Output of a DFT surrogate for known or invented materials:

Compound, Symmetry, Functional, Remark, Predicted bandgap [eV]
Ca2TiNi4AsP4, "P-1, No. 2", ML-hybrid DFT (HSE06), -, 0.0
Be2SiGeSb4, I-4, ML-hybrid DFT (HSE06), -, 0.5
CoCrMoO6, P42nm, ML-hybrid DFT (HSE06), -, 2.0
Ba2GaTiTe5, "Cmc21, No. 36", ML-DD-RSH-CAM with spin-orbit coupling, -, 1.3
FeMo7S16, "P-6m2, No. 187", ML-hybrid DFT (HSE06), -, 0.0
Sr4HgF10, "I4/m, No. 87", ML-hybrid DFT (HSE06), -, 5.8
RbTl3Cr2V2Se10F2, P1, ML-hybrid DFT (HSE06), -, 0.8
Tl(VO)2F8·H2O, Fdd2, ML-hybrid DFT (HSE06), -, 3.2
Li6SrZn4Si2Te2O2, R-3m, ML-DD-r2SCANH with spin-orbit coupling, -, 1.0
NdAc3Be4O10, "Immm, No. 71", ML-hybrid DFT (HSE06), 4f levels left out, 5.1
AgVS3, "Cmcm, No. 63", ML-hybrid DFT (HSE06), -, 0.1
Cs2PbGeI6, "Fm-3m, No. 225", ML-hybrid DFT (HSE06), -, 1.2
AgPbAsS3, P21/c, ML-hybrid DFT (HSE06), -, 2.2
Na3Np2WN6, "C2/m, No. 12", ML-hybrid DFT (HSE06), -, 0.9
Si3B8Ir3Os2, "P-1, No. 2", ML-GW (G0W0@HSE06), -, 0.5
Fe2H2P2O7·6H2O, "C2/c, No. 15", ML-hybrid DFT (HSE06), -, 4.0
Cs4ZrAl6Pt5, P-62m, ML-hybrid DFT (HSE06), -, 0.0
C12H16N4NiY4S, "C2/c, No. 15", ML-hybrid DFT (HSE06), -, 3.5
BaSrLa4P4N12, P-1, ML-hybrid DFT (HSE06), -, 3.3
GeF4, "C2/c, No. 15", ML-evGW0, -, 10.8
Sr7CaW8S32, "P1, No. 1", ML-evGW0, -, 3.1
HoAgTeS, "P3m1, No. 156", ML-hybrid DFT (HSE06), 4f levels left out, 2.1
Li3Cd2NbO6, Fddd, ML-hybrid DFT (HSE06), -, 4.2
FeMoF6, "P2/c, No. 13", ML-hybrid DFT (HSE06), -, 1.5